{"formula": "triclinic BaB₃N₃F₂", "sg": "No. 2", "xc": "ML-r2SCAN+rVV10", "Poisson's coefficient ν": 0.256}
{"formula": "tetragonal Al₃VSiSb₄Rh₁₅", "sg": "No. 123", "xc": "ML-r²SCAN", "Poisson's coefficient ν": 0.309}
{"formula": "Ba2Sr3Sn2", "sg": "C2/m", "xc": "ML-r²SCAN", "Poisson's coefficient ν": 0.242}
{"formula": "trigonal MgNbCrSi", "sg": "No. 162", "xc": "ML-r²SCAN", "Poisson's coefficient ν": 0.228}
{"formula": "cubic Ba₆Ge₂NO", "sg": "No. 221", "xc": "ML-r²SCAN", "Poisson's coefficient ν": 0.253}
{"formula": "Sr2Au7Sn", "sg": "P-4m2", "xc": "ML-r²SCAN", "Poisson's coefficient ν": 0.436}
{"formula": "tetragonal Pm₆Zn₃Co₉Bi₄", "sg": "No. 123", "xc": "ML-r²SCAN", "Poisson's coefficient ν": 0.288}
{"formula": "ZrAlSb", "sg": "P4/nmm", "xc": "ML-r²SCAN", "Poisson's coefficient ν": 0.266}